Neural-network predictions for real and hypothetical materials (not simulated directly):

Calculations on Ra4CuAsS3 in P-3m1 with ML-HSE06+D3 yield an estimated energy band gap of 1.27 eV.
With ML-GGA-PBEsol, we obtain for SrCaLa2Ru in P4/mmm a room-temperature resistivity of 53 micro-ohm cm.
With ML-r2SCAN+rVV10 with HSE06 band edges, we obtain for Pt vacancy in PtSi4P4 in P1 (in the growth that favours it most) (remark: further charges may be stable) a defect formation enthalpy with the Fermi energy at midgap of 2.54 eV.
With ML-r²SCAN, we obtain for a (2-10)-oriented surface of monoclinic Rh2MgTeO6 in C2/m a surface energy γ of 0.89 J/m^2.
Calculations on the (20-1) surface of Ti4Ta2C5 in C2/m with ML-r²SCAN yield a surface energy γ of 2.20 J/m^2.
Calculations on a neutral S monovacancy in rhombohedral Sr2OS in R-3m (S-rich) with ML-r2SCAN+rVV10 yield a formation energy E_f of 5.64 eV.
Calculations on the β-Al0.25Ga1.75O3–β-Al0.25In0.5Ga1.25O3 heterointerface, (001) orientation, at the in-plane lattice constant of β-Ga2O3 with an ML model of a dielectric-dependent hybrid+SOC (remark: this method failed a lab check) yield a valence band offset (β-Al0.25Ga1.75O3 relative to β-Al0.25In0.5Ga1.25O3) of -0.18 eV.
Calculations on a (20-25)-oriented surface of β1-Mg3In with ML-r2SCAN+rVV10 yield a work function of 3.84 eV.